Properties predicted by machine learning for real and hypothetical materials:

Q: What does ML-r²SCAN+U shifted to the HSE06 gap give for Na<sub>2</sub>MnSi<sub>2</sub>O<sub>6</sub> [Pnnm]?
A: The onset of direct absorption at 1 per μm is 5.08 eV.